Machine-learning estimates, not calculations

crystal & symmetry & case & functional & remark & result \\
\hline
HfZrO4 & Pc & titanium replacing a zirconium atom beside carbon on the oxygen site, an ordered alloy & ML-HSE06 & - & reaction energy gain for C_O(-2) + Ti_Zr(0) → C_O–Ti_Zr(-2) 0.66 eV \\
bulk 2H-WS2 & - & complex of O at a S site and Se substituting for S & ML-HSE06 & - & binding energy evaluated at the valence band's top 0.01 eV \\
zircon-type ZrSiO4 & - & substitutional K on the Si sublattice paired with a Mo atom occupying a Zr site & surrogate HSE06 & shallow levels aren't counted & transition level above valence band (+2/+1) 0.88 eV \\
ZnO & - & N interstitial, q = -1, wurtzite & ML-predicted r2SCAN & - & diffusion barrier 1.7 eV \\
diamond-cubic Ge & Fd-3m & nearest-neighbour pair of Sb occupying one Ge site and the Cr_i defect & ML-estimated HSE06 & - & Fermi-level-dependent binding energy at the conduction band's bottom 0.15 eV \\
SiO2 & P3221 & interstitial Y atom carrying total charge +3, α-quartz & surrogate r2SCAN & - & migration barrier 0.59 eV \\
m-HfO2 & - & Lu replacing a Hf atom beside substitutional B on the Hf sublattice & ML-HSE06 & shallow levels aren't counted & location of ε(0/-2) above the valence band edge 1.36 eV \\
Al2O3 & - & Co interstitial with charge +1, θ-phase & ML-estimated r2SCAN & - & kinetic barrier to long-range diffusion 0.29 eV \\
In0.5Ga0.5As, with In and Ga in alternate (001) planes (the real alloy is mostly random) & - & interstitial Mo atom, q = +1 & ML-predicted r2SCAN & - & migration barrier 0.64 eV \\
bixbyite Y2O3 & - & complex of a Hf atom occupying an Y site and an extra, interstitial N atom & estimated HSE06 & shallow levels aren't counted & +2/+1 level, VBM-referenced 2.08 eV \\
2H-MoS2 & P63/mmc & substitutional Nb on the Mo sublattice paired with a F_i interstitial & ML-HSE06 & - & equilibrium binding energy at the valence band's top 0.02 eV \\
GaAs & - & I(i) in the +3 charge state, zinc-blende & ML-predicted r2SCAN & - & migration barrier 1.59 eV \\